Output of a DFT surrogate for materials that may not exist (not first-principles results).

[ML-r2SCAN with HSE06's shift] amorphous Ge8As7Te85 (remark: a learned potential made the glass; this method failed a lab check): predicted Tauc bandgap Eg = 0.56 eV
[ML-r2SCAN with HSE06's shift] amorphous zirconium hafnium tellurium oxynitride (Hf/(Zr+Hf+Te) = 0.3, Te/(Zr+Hf+Te) = 0.14, N/(N+O) = 0.15) (remark: a learned potential made the glass; this method failed a lab check): predicted Tauc bandgap Eg = 3.60 eV
[ML-r2SCAN with HSE06's shift] a-P0.07Te0.41Se0.52 (remark: a learned potential made the glass; this method failed a lab check): predicted Tauc bandgap Eg = 0.82 eV
[ML-r2SCAN with HSE06's shift] a-Hf0.6Zr0.34Si0.06O2 (remark: a learned potential made the glass; this method failed a lab check): predicted Tauc bandgap Eg = 5.29 eV
[ML-r2SCAN with HSE06's shift] a-Hf0.58Si0.37Al0.05O1.98 (remark: a learned potential made the glass; this method failed a lab check): predicted Tauc bandgap Eg = 5.85 eV
[ML-r2SCAN with HSE06's shift] amorphous lanthanum hafnium aluminum tantalum oxynitride (Hf/(La+Hf+Al+Ta) = 0.16, Al/(La+Hf+Al+Ta) = 0.1, Ta/(La+Hf+Al+Ta) = 0.04, N/(N+O) = 0.11) (remark: a learned potential made the glass; this method failed a lab check): predicted Tauc bandgap Eg = 3.90 eV
[ML-r2SCAN with HSE06's shift] amorphous aluminum hafnium oxynitride (Hf/(Al+Hf) = 0.3, N/(N+O) = 0.31) (remark: a learned potential made the glass; this method failed a lab check): predicted Tauc bandgap Eg = 4.26 eV
[ML-r2SCAN with HSE06's shift] amorphous Sn83Mg11Zn6 oxide (remark: a learned potential made the glass; this method failed a lab check): predicted Tauc bandgap Eg = 2.30 eV
[ML-r2SCAN with HSE06's shift] a-Al0.5Ti0.25La0.25O1.63 (remark: a learned potential made the glass; this method failed a lab check): predicted Tauc bandgap Eg = 4.59 eV
[ML-r2SCAN with HSE06's shift] amorphous Hf31Zr30Al21Si18 oxynitride with 28% N (remark: a learned potential made the glass; this method failed a lab check): predicted Tauc bandgap Eg = 3.85 eV
[ML-r2SCAN with HSE06's shift] Pb0.78In0.22 metallic glass (remark: a learned potential made the glass; this method failed a lab check): predicted Tauc bandgap Eg = 1.14 eV
[ML-r2SCAN with HSE06's shift] a-Zr0.76Bi0.24O1.88 (remark: a learned potential made the glass; this method failed a lab check): predicted Tauc bandgap Eg = 4.07 eV
[ML-r2SCAN with HSE06's shift] a-Hf0.75P0.17Ta0.08O2.12 (remark: a learned potential made the glass; this method failed a lab check): predicted Tauc bandgap Eg = 5.31 eV
[ML-r2SCAN with HSE06's shift] a-Si0.16Sb0.22Te0.39Se0.23 (remark: a learned potential made the glass; this method failed a lab check): predicted Tauc bandgap Eg = 1.15 eV
[ML-r2SCAN with HSE06's shift] amorphous tantalum silicon oxynitride (Si/(Ta+Si) = 0.28, N/(N+O) = 0.33) (remark: a learned potential made the glass; this method failed a lab check): predicted Tauc bandgap Eg = 3.54 eV
[ML-r2SCAN with HSE06's shift] amorphous Si-B-Te-O (cation ratio Si:B:Te = 83:11:6) (remark: a learned potential made the glass; this method failed a lab check): predicted Tauc bandgap Eg = 5.81 eV
[ML-r2SCAN with HSE06's shift] amorphous Hf47La30Ti23 oxynitride with 94% N (remark: a learned potential made the glass; this method failed a lab check): predicted Tauc bandgap Eg = 2.79 eV
[ML-r2SCAN with HSE06's shift] a-Pb0.41Ge0.22Ti0.22W0.15O1.74 (remark: a learned potential made the glass; this method failed a lab check): predicted Tauc bandgap Eg = 3.81 eV
[ML-r2SCAN with HSE06's shift] a-Te0.5Zr0.5O2 (remark: a learned potential made the glass; this method failed a lab check): predicted Tauc bandgap Eg = 3.87 eV
[ML-r2SCAN with HSE06's shift] amorphous silicon zirconium phosphorus boron oxynitride (Zr/(Si+Zr+P+B) = 0.13, P/(Si+Zr+P+B) = 0.06, B/(Si+Zr+P+B) = 0.03, N/(N+O) = 0.28) (remark: a learned potential made the glass; this method failed a lab check): predicted Tauc bandgap Eg = 4.29 eV
[ML-r2SCAN with HSE06's shift] a-Si0.08Te0.79Se0.13 (remark: a learned potential made the glass; this method failed a lab check): predicted Tauc bandgap Eg = 0.64 eV
[ML-r2SCAN with HSE06's shift] amorphous silicon zirconium aluminum oxynitride (Zr/(Si+Zr+Al) = 0.17, Al/(Si+Zr+Al) = 0.02, N/(N+O) = 0.46) (remark: a learned potential made the glass; this method failed a lab check): predicted Tauc bandgap Eg = 3.82 eV
[ML-r2SCAN with HSE06's shift] a-Ta0.44La0.37Nb0.19O2.13 (remark: a learned potential made the glass; this method failed a lab check): predicted Tauc bandgap Eg = 4.70 eV
[ML-r2SCAN with HSE06's shift] a-Ge0.27Te0.52Se0.21 (remark: a learned potential made the glass; this method failed a lab check): predicted Tauc bandgap Eg = 0.77 eV